intermetallic Li₃Cu₃Rh₇Au₃ (space group #129) / ML-DFT (r2SCAN) / atomization energy per atom: 4.18 eV/atom
potassium ytterbium sulfide (KYbS₂) (space group #166) / ML-DFT (r2SCAN) / atomization energy per atom: 4.23 eV/atom
intermetallic Fe₂NiBi₅ (space group #55) / ML-DFT (r2SCAN) / atomization energy per atom: 3.07 eV/atom
ordered Ba₀.₅Sr₄.₅Ni (space group #166) / ML-DFT (r2SCAN) / atomization energy per atom: 2.24 eV/atom
barium lutetium sulfide (BaLu₂S₄) (space group #115) / ML-r²SCAN+rVV10 / atomization energy per atom: 5.79 eV/atom
InGa2Bi6AsSe14 (space group Cc) / ML-r²SCAN+rVV10 / atomization energy per atom: 3.12 eV/atom
Cr5Ir6Ru5Rh4 (space group I4/mmm) / ML-DFT (r2SCAN) / atomization energy per atom: 5.79 eV/atom
intermetallic ErAuAl (space group #62) / ML-DFT (r2SCAN) / atomization energy per atom: 4.70 eV/atom
C6H4B2Cl6As2Se (space group P-1) / ML-r²SCAN+rVV10 / atomization energy per atom: 4.38 eV/atom
barium copper manganese selenide (BaCuMnSe₃) (space group #11) / ML-DFT (r2SCAN) / atomization energy per atom: 3.92 eV/atom
Na2SeBr6 (space group R-3) / ML-r²SCAN+rVV10 / atomization energy per atom: 2.47 eV/atom
intermetallic Er₅Al₄ (space group #193) / ML-r²SCAN+rVV10 / atomization energy per atom: 4.55 eV/atom